Machine-learning estimates, not calculations

HfIr₃(100)/Cu₆Sn₅(001) was studied in ML-estimated r2SCAN+rVV10, where its work of separation W_sep equals 3.85 J m⁻².